Compound & Space group & System & Functional & Remark & Result \\
\hline
K$_{2}$Ge$_{4}$O$_{9}$ & P$\bar{1}$, #2 & - & ML-r2SCAN+rVV10 & - & bulk modulus 58 GPa \\
Hf$_{9}$Zr$_{3}$Cl$_{2}$O$_{3}$ & I$\bar{4}$m2, #119 & - & ML-r2SCAN+rVV10 & - & formation energy -1.32 eV/atom \\
CaMgSc$_{4}$S$_{8}$ & R3m, #160 & - & ML-r²SCAN & - & electronic permittivity by r2SCAN 5.53 \\
La$_{4}$SiTc$_{2}$HO$_{13}$ & P31c, #159 & - & ML-HSE06 & - & electronic permittivity 4.73 \\
non-crystalline Ga$_{0.55}$Si$_{0.45}$O$_{x}$ & - & - & ML-r2SCAN+rVV10 & a learned potential made the glass & density 3.56 g/cm³ \\
CeHf$_{3}$O$_{8}$ & P$\bar{1}$, #2 & substitutional Y on the Ce site & ML-DD-RSH-CAM & further charges may be stable & transition level above valence band (+1/0) 1.00 eV \\
Al$_{4}$FeN$_{2}$ & Cmcm, #63 & - & ML-r²SCAN & - & formation energy -0.67 eV/atom \\
AgMg (110) on WO$_{3}$ (010) & - & - & ML-r2SCAN+rVV10 & this method failed a lab check & work of separation 1.50 J/m² \\